Machine-learning estimates for known or invented materials (not simulated directly).

- MnCoPt [Cm]: ML-r2SCAN meta-GGA formation energy -0.34 eV atom⁻¹